Estimated by a model fitted to DFT

Task: estimate the ML-predicted r²SCAN result for diffusion of C-site Ti via C vacancies in 4H-SiC (2- charge state).
Answer: migration barrier 4.08 eV